Machine-learning estimates, not calculations

When S migration by the interstitial mechanism in LiTaO3 [R3c] (rhombohedral, charge +2) is calculated with ML-DFT-r2SCAN, the migration barrier is 1.2 eV.

When interstitial Sb (Sbᵢ) diffusion in fluorite-type calcium fluoride [Fm3̄m, No. 225] (-1 charge state) is calculated with surrogate DFT-HSE06, the migration barrier is 0.7 eV.

When interstitial P (Pᵢ) diffusion in bixbyite yttrium oxide [Ia3̄, No. 206] (+5 charge state) is calculated with ML-predicted DFT-HSE06, the migration barrier is 2.8 eV.

When C migration by the vacancy mechanism in AlN [P63mc] (wurtzite, on N's site, paired with a vacancy of N, charge -2) is calculated with estimated DFT-r2SCAN, the migration barrier is 4.78 eV.

We ran ML-estimated DFT-r2SCAN on Te-vacancy-assisted migration of Te-site C in zinc telluride (ZnTe) (neutral) and found that its migration barrier is 1.91 eV.

We ran ML-DFT-HSE06 on interstitial Mn (Mnᵢ) diffusion in bixbyite scandium oxide [Ia3̄, No. 206] (+3 charge state) and found that its migration barrier is 1.29 eV.

We ran ML-predicted DFT-r2SCAN on S migration by the interstitial mechanism in ZnO [P63mc] (wurtzite, charge -2) and found that its migration barrier is 1.07 eV.

When interstitial Ru (Ruᵢ) diffusion in polar orthorhombic hafnium oxide [Pca2₁, No. 29] (+1 charge state) is calculated with ML-DFT-r2SCAN, the migration barrier is 2.56 eV.

When Si-vacancy-assisted migration of Si-site Ru in 4H-silicon carbide [P6₃mc, No. 186] (neutral) is calculated with ML-estimated DFT-r2SCAN, the migration barrier is 4.78 eV.

When Zr-vacancy-assisted migration of Zr-site Ca in monoclinic zirconia [P2₁/c, No. 14] (-6 charge state) is calculated with surrogate DFT-r2SCAN, the migration barrier is 2.57 eV.

We ran ML-estimated DFT-r2SCAN on S-vacancy-assisted migration of S-site Ga in zinc-blende ZnS [F4̄3m, No. 216] (-1 charge state) and found that its migration barrier is 2.46 eV.

When interstitial W (Wᵢ) diffusion in diamond-cubic carbon [Fd3̄m, No. 227] (+2 charge state) is calculated with estimated DFT-r2SCAN, the migration barrier is 3.59 eV.

When interstitial W (Wᵢ) diffusion in ordered zinc-blende In₀.₅Ga₀.₅As [P4̄m2, No. 115] (+1 charge state) is calculated with ML-estimated DFT-r2SCAN, the migration barrier is 0.77 eV.

We ran surrogate DFT-r2SCAN on O-vacancy-assisted migration of O-site N in α-quartz silica [P3₂21, No. 154] (neutral) and found that its migration barrier is 4.39 eV.

We ran estimated DFT-r2SCAN on Al-vacancy-assisted migration of Al-site Ba in aluminum arsenide (AlAs) (-4 charge state) and found that its migration barrier is 2.34 eV.

We ran ML-estimated DFT-HSE06 on interstitial Ru (Ruᵢ) diffusion in gallium phosphide (GaP) (+2 charge state) and found that its migration barrier is 1.49 eV.

We ran ML-predicted DFT-r2SCAN on interstitial In (Inᵢ) diffusion in anatase titanium dioxide [I4₁/amd, No. 141] (+1 charge state) and found that its migration barrier is 0.86 eV.

We ran surrogate DFT-HSE06 on interstitial Pt (Ptᵢ) diffusion in cadmium telluride (CdTe) (+1 charge state) and found that its migration barrier is 0.49 eV.

We ran estimated DFT-r2SCAN on Ru-vacancy-assisted migration of Ru-site W in ruthenium (Ru) and found that its migration barrier is 2.44 eV.

We ran ML-estimated DFT-HSE06 on interstitial Br (Brᵢ) diffusion in zinc-blende boron arsenide [F4̄3m, No. 216] (-1 charge state) and found that its migration barrier is 1.79 eV.

When interstitial Re (Reᵢ) diffusion in bulk 2H-molybdenum disulfide [P6₃/mmc, No. 194] (-1 charge state) is calculated with ML-predicted DFT-r2SCAN, the migration barrier is 1.44 eV.

When interstitial Si (Siᵢ) diffusion in gallium nitride (GaN) (neutral) is calculated with surrogate DFT-HSE06, the migration barrier is 1.23 eV.

We ran ML-predicted DFT-r2SCAN on Ni-vacancy-assisted migration of Ni-site La in orthorhombic nickel monosilicide [Pnma, No. 62] and found that its migration barrier is 2.61 eV.

We ran estimated DFT-r2SCAN on F migration by the interstitial mechanism in SrTiO3 [I4/mcm] (tetragonal, charge -1) and found that its migration barrier is 0.97 eV.